Rough figures, taken from calculations and perturbed at random

1. alpha-quartz SiO2 (P3221), C replacing a Si atom next to Hf substituting for Si: approximate HSE06 (remark: C_Si–Hf_Si can rearrange into a lower defect) binding energy (positive if they attract) (between neutral defects) 0.39 eV
2. germanium, nearest-neighbor pair of substitutional Al on the Ge sublattice and Al in place of one Ge atom: approximate HSE06 pair binding energy for a Fermi level at mid-gap -0.98 eV
3. tetragonal SrTiO3, nearest-neighbour pair of Sc on the Ti sublattice and one H atom in an interstitial position: approximate HSE06 (remark: sensitive to the host's soft mode; the perfect host can distort, which the reference lacks) binding energy of the neutral pair 2.82 eV
4. wurtzite GaN, nearest-neighbour pair of Sn occupying one Ga site and substitutional C on the N site: approximate HSE06 binding energy, neutral complex from neutral partners 2.96 eV
5. wurtzite ZnO, complex of silver replacing a zinc atom and a sulfur atom occupying an oxygen site: approximate HSE06 energy lowering upon pairing, Ag_Zn(-1) + S_O(0) → Ag_Zn–S_O(-1) 0.03 eV
6. rhombohedral perovskite LaAlO3, complex of a N atom occupying an O site and the Al vacancy: approximate HSE06 (remark: the host may rearrange around N_O–v_Al(+4); the host may rearrange around v_Al(+1)) charge-conserving binding energy for N_O(+3) + v_Al(+1) → N_O–v_Al(+4) 6.91 eV
7. alpha-Al2O3 (R-3c), substitutional chlorine on the oxygen sublattice next to yttrium at an aluminum site: approximate HSE06 (remark: the host may rearrange around Cl_O–Y_Al(-1); the host may rearrange around Cl_O(-1)) binding energy (positive if they attract) (Fermi level at the conduction band's bottom) 0.09 eV
8. 4H-SiC (P63mc), P on Si's site next to interstitial O: approximate HSE06 binding energy of the -1 complex 0.71 eV
9. monoclinic HfO2, strontium at a hafnium site beside a Sc_Hf substitution: approximate HSE06 (remark: the host may rearrange around Sc_Hf–Sr_Hf(0); the host may rearrange around Sr_Hf(+1)) energy gain upon Sc_Hf(-1) + Sr_Hf(+1) → Sc_Hf–Sr_Hf(0) 0.54 eV
10. rutile SnO2, Al on Sn's site next to a vacancy of O: approximate HSE06 defect-pair binding energy for Al_Sn(-1) + v_O(+2) → Al_Sn–v_O(+1) 1.33 eV
11. silicon, nearest-neighbor pair of an extra, interstitial H atom and an Ag_Si substitution: approximate HSE06 charge-conserving binding energy for Ag_Si(0) + H_i(+1) → Ag_Si–H_i(+1) 1.05 eV
12. rutile TiO2 (P42/mnm), Al_Ti-H_i complex: approximate HSE06 (remark: sensitive to the host's soft mode) binding energy with pair and constituents neutral 2.72 eV
13. beta-Ga2O3 (C2/m), complex of Li substituting for Ga and N in place of one O atom: approximate HSE06 defect-pair binding energy for Li_Ga(-1) + N_O(+1) → Li_Ga–N_O(0) 2.1 eV
14. rock-salt MgO, 1NN complex of the Ti-on-Mg substitution with a vacancy on the O sublattice: approximate HSE06 binding energy of the complex formed via Ti_Mg(+1) + v_O(+1) → Ti_Mg–v_O(+2) -0.28 eV
15. Cu2O (Pn-3m), one N atom in place of a host O atom directly beside Mg on the Cu sublattice: approximate HSE06 (remark: Mg_Cu–N_O(0) has rearranged away from the named sites) binding energy (positive if they attract) (between neutral defects) 2.15 eV
16. hafnon, HfSiO4, vacancy left by a missing Hf atom adjacent to substitutional F on the O site: approximate HSE06 (remark: the host may rearrange around F_O–v_Hf(+1)) pair binding energy (F_O(+1) + v_Hf(0) → F_O–v_Hf(+1)) 1.45 eV